Machine-learning estimates, not calculations

| Formula | Symmetry | System | Functional | Result |
|---|---|---|---|---|
| monoclinic HfO₂ | P2₁/c, no. 14 | complex formed by hafnium-site yttrium and vanadium in an interstitial position | ML-predicted HSE06 | E_bind (Fermi level in the middle of the gap, positive means attraction) 0.7 eV |
| alpha-Al₂O₃ | - | silicon–potassium complex (Si_{Al}–Kᵢ) | ML-estimated HSE06 | E_bind (Si_{Al} (q = -1) + Kᵢ (q = +1) ⇌ (Si_{Al}-Kᵢ) (q = 0), positive means attraction) 1.41 eV |